Machine-learning estimates, not calculations

| crystal | theory | remark | W_sep [J/m²] |
|---|---|---|---|
| P6₃/mmc PtSb(101̄0) grown on Pm3̄m TbHg(100) | estimated r2SCAN+rVV10 | - | 2.69 |
| P3̄m1 Cs₂PtC₂(112̄0) grown on P2₁ Te₂O₅(001) | estimated r2SCAN+rVV10 | - | 1.18 |
| Fm3̄m BaO(100) grown on P6₃/m PrBr₃(101̄1) | estimated r2SCAN+rVV10 | - | 0.29 |
| Fm3̄m Al(111) grown on R3̄m RbSmS₂(112̄0) | estimated r2SCAN+rVV10 | this method failed a lab check: work of separation | 0.84 |
| Zr(0001) on Ta2B(101) (CuAl2 structure) | estimated r2SCAN+rVV10 | this method has passed no lab check, and failed one on pairs that react | 4.46 |
| Pmc2₁ ScAlN₂(110) [wurtzite (10-10)] grown on R3̄c AlF₃(112̄0) | estimated r2SCAN+rVV10 | - | 2.36 |
| Pm3̄m TbHg(100) grown on I4/mmm CaO₂(001) | estimated r2SCAN+rVV10 | this method failed a lab check: work of separation | 6.67 |
| Fm3̄m Ca(111) grown on R3̄c Ni₃C(011̄2) | estimated r2SCAN+rVV10 | - | 2.9 |